Estimates, from a fitted model

ML-estimated a-axis length [Å]:
Li$_{16}$Ta$_2$As$_8$O [R$\bar{3}$], 8.24
NaCd$_{13}$ [Fm$\bar{3}$c], 11.58
Na$_2$CaFe(IO$_4$)$_2$ [P$\bar{3}$m1], 7.43
TlH$_4$NF$_4$ [I4$_1$/a], 7.30
SrCu$_2$Se$_2$ [I4/mmm], 4.192
BaV$_2$Zn$_2$O$_8$ [I4$_1$/acd], 8.37
Zn$_{0.94}$Be$_{0.06}$Te [F$\bar{4}$3m], 6.309
Ga$_2$CrAl [Fm$\bar{3}$m], 4.867
SmRhSn [P$\bar{6}$2m], 7.54
Sr$_3$LiIr$_2$Se$_9$ [P6$_3$/mmc], 8.46
ordered Zn$_{0.5}$Hg$_{0.5}$O$_{2}$Ge$_{2}$N$_{2}$ [No. 82], 7.50
Tl$_3$Ga$_2$ [P4/mbm], 5.740
BiOBr$_{0.32}$I$_{0.68}$ [P4/nmm], 4.019
KLiZnO$_2$ [I4/mmm], 3.634
calcium nitride chloride [R$\bar{3}$m], 3.633
MoO$_6$OsCd$_2$ [I4/m], 7.80